Surrogate-model predictions

Task: estimate the ML-estimated HSE06 hybrid DFT result for the complex formed by a Sn-on-Ga substitution and vanadium in an interstitial position in ZB gallium monoarsenide.
Answer: E_bind (energy released on pairing) for Sn_{Ga} (q = +1) + vanadium_{i} (q = +1) → (Sn_{Ga}–vanadium_{i}) (q = +2) -0.24 eV

Q: What does ML-estimated HSE06 hybrid DFT give for Mn_{Hf}–Cr_{i} in hafnium zirconate (Pc) (ordered alloy)?
A: The E_bind (energy released on pairing) for Fermi level at the host's own trapped hole's level is -0.38 eV.

Q: What does estimated HSE06 hybrid DFT give for migration of the P_{O}–V_{O} pair in bixbyite yttrium sesquioxide (Ia-3) (q = +1)?
A: The migration barrier is 2.02 eV.

Task: estimate the estimated HSE06 hybrid DFT result for V_{Hf}–Na_{i} in hafnium(IV) oxide (Pca2_1) (remark: shallow levels aren't counted).
Answer: trap depth Ec − Et (+/0) 4.66 eV

Task: estimate the ML-predicted r2SCAN meta-GGA result for migration of the Se_{Ge}–V_{Ge} pair in diamond-cubic germanium (Fd-3m) (q = -2).
Answer: migration barrier 1.35 eV

Q: What does estimated HSE06 hybrid DFT give for V_{Ga}–Cu_{i} in monoclinic gallium sesquioxide (remark: shallow levels aren't counted)?
A: The trap depth Ec − Et (+/0) is 3.03 eV.

Q: What does ML-predicted HSE06 hybrid DFT give for migration of the Mo_{Ti}–V_{Ti} pair in rutile titanium(IV) oxide (P4_2/mnm) (q = -2)?
A: The migration barrier is 2.31 eV.

Task: estimate the ML-predicted HSE06 hybrid DFT result for Sc on Be's site next to interstitial Cl in wurtzite BeO (P63mc) (remark: shallow levels aren't counted).
Answer: trap level Et − Ev (+/0) 4.66 eV

Task: estimate the ML-predicted HSE06 hybrid DFT result for interstitial Na next to interstitial O in diamond cubic Si (Fd-3m).
Answer: E_bind (energy released on pairing) for Na_{i} (q = +1) + O_{i} (q = 0) → (Na_{i}–O_{i}) (q = +1) 0.35 eV

Q: What does estimated HSE06 hybrid DFT give for In on Ga's site next to Si on N's site in wurtzite GaN (P63mc)?
A: The E_bind (energy released on pairing) for In_{Ga} (q = 0) + Si_{N} (q = +1) → (In_{Ga}–Si_{N}) (q = +1) is 0.08 eV.

Task: estimate the ML-estimated HSE06 hybrid DFT result for Al_{Zn}–Sc_{Zn} in wurtzite zinc monoxide (P6_3mc).
Answer: E_bind (energy released on pairing) for p-type limit, EF = Ev -0.45 eV

Q: What does estimated HSE06 hybrid DFT give for Sc on Al's site next to interstitial Ni in zinc-blende AlAs (F-43m) (remark: shallow levels aren't counted)?
A: The trap level Et − Ev (2+/+) is 0.25 eV.

Q: What does ML-estimated HSE06 hybrid DFT give for Cl_{N}–Li_{Al} in wurtzite aluminium nitride?
A: The E_bind (energy released on pairing) for Cl_{N} (q = +2) + Li_{Al} (q = 0) → (Cl_{N}–Li_{Al}) (q = +2) is 1.44 eV.

Task: estimate the ML-predicted HSE06 hybrid DFT result for La on Si's site next to Ti on Si's site in Si2N2O (Cmc21).
Answer: E_bind (energy released on pairing) for neutral defects 0.54 eV

Q: What does surrogate HSE06 hybrid DFT give for V_{C}–F_{i} in cubic diamond (carbon) (remark: shallow levels aren't counted)?
A: The trap level Et − Ev (-/2-) is 3.6 eV.

Q: What does surrogate r2SCAN meta-GGA give for Bi migration by the vacancy mechanism in SiC (P63mc) (4H, on Si's site, paired with a vacancy of Si, charge -1)?
A: The migration barrier is 4.16 eV.

Q: What does ML-estimated HSE06 hybrid DFT give for C_{Si}–V_{O} in hafnium(IV) silicate (I4_1/amd) (remark: shallow levels aren't counted)?
A: The trap level Et − Ev (2-/3-) is 6.52 eV.

Q: What does estimated HSE06 hybrid DFT give for Al_{Ga}–C_{i} in CuAu-I ordered InGaAs2 (P-4m2) (ordered alloy)?
A: The E_bind (energy released on pairing) for Al_{Ga} (q = 0) + C_{i} (q = 0) → (Al_{Ga}–C_{i}) (q = 0) is 0.33 eV.

Task: estimate the estimated HSE06 hybrid DFT result for Nb_{Al}–H_{i} in θ-aluminum(III) oxide (C2/m).
Answer: E_bind (energy released on pairing) for Nb_{Al} (q = 0) + H_{i} (q = +1) → (Nb_{Al}–H_{i}) (q = +1) 1.35 eV

Task: estimate the surrogate HSE06 hybrid DFT result for Nb_{Ga}–Cu_{i} in zinc blende gallium monophosphide (F-43m).
Answer: E_bind (energy released on pairing) for Nb_{Ga} (q = 0) + Cu_{i} (q = -1) → (Nb_{Ga}–Cu_{i}) (q = -1) 0.65 eV

Q: What does ML-HSE06 hybrid DFT give for Sc_{B}–V_{N} in hexagonal boron nitride?
A: The E_bind (energy released on pairing) for Sc_{B} (q = 0) + V_{N} (q = -1) → (Sc_{B}–V_{N}) (q = -1) is 3.87 eV.

Q: What does ML-estimated HSE06 hybrid DFT give for Na_{i}–Ni_{i} in bixbyite diindium trioxide (Ia-3) (remark: shallow levels aren't counted)?
A: The trap level Et − Ev (3+/2+) is 1.76 eV.

Task: estimate the ML-estimated r2SCAN meta-GGA result for Ta interstitial migration in zinc blende ZnTe (F-43m) (q = +3).
Answer: migration barrier 1.48 eV

Q: What does ML-predicted r2SCAN meta-GGA give for Lu migration by the vacancy mechanism in W (Im-3m) (bcc, on W's site, paired with a vacancy of W)?
A: The migration barrier is 2.06 eV.

Q: What does ML-r2SCAN meta-GGA give for migration of the La_{Ta}–V_{Ta} pair in bcc elemental tantalum (Im-3m)?
A: The migration barrier is 1.26 eV.

Task: estimate the surrogate HSE06 hybrid DFT result for Fe_{Ti}–La_{Ti} in tetragonal strontium titanium trioxide.
Answer: E_bind (energy released on pairing) for Fe_{Ti} (q = +1) + La_{Ti} (q = +1) → (Fe_{Ti}–La_{Ti}) (q = +2) 0.26 eV

Task: estimate the ML-HSE06 hybrid DFT result for Fe migration by the interstitial mechanism in ZnSe (F-43m) (zinc-blende, charge 0).
Answer: migration barrier 0.51 eV

Task: estimate the estimated HSE06 hybrid DFT result for In_{Si}–V_{Si} in β-trisilicon tetranitride.
Answer: E_bind (energy released on pairing) for In_{Si} (q = -1) + V_{Si} (q = -3) → (In_{Si}–V_{Si}) (q = -4) -0.92 eV

Task: estimate the surrogate HSE06 hybrid DFT result for Al_{In}–Se_{O} in indium gallium zinc oxide (P2/m) (ordered alloy).
Answer: E_bind (energy released on pairing) for EF = Ev + Eg/2 0.27 eV

Q: What does ML-HSE06 hybrid DFT give for Na_{Si}–Ni_{i} in zircon (ZrSiO4) (remark: shallow levels aren't counted)?
A: The trap level Et − Ev (+/0) is 1.82 eV.

Q: What does ML-HSE06 hybrid DFT give for Si interstitial migration in rhombohedral yttrium oxide fluoride (R-3m) (q = 0)?
A: The migration barrier is 1.39 eV.

Q: What does ML-r2SCAN meta-GGA give for vanadium interstitial migration in tetragonal tin(II) oxide (P4/nmm) (q = 0)?
A: The migration barrier is 1.02 eV.